Estimated by a model fitted to DFT

Task: estimate the surrogate HSE06 result for Sb on Zn's site next to interstitial Mn in wurtzite ZnO.
Answer: binding energy of the +3 complex -0.41 eV

Task: estimate the estimated HSE06 result for the -4 state of vacancy-mediated Fe_Ga (V_Ga partner) in GaAs [F-43m] (zinc-blende).
Answer: migration barrier 2.05 eV

Q: What does ML-HSE06 give for a single Mn interstitial with Mn substituting for Al as its nearest neighbour in wurtzite AlN [P63mc] (remark: shallow levels aren't counted)?
A: The transition level above valence band (+2/+1) is 1.51 eV.

Task: estimate the estimated r2SCAN result for Cl_O bound to a nearest-neighbour O vacancy [-1] in Al2O3 [R-3c] (corundum).
Answer: activation energy for migration 5.27 eV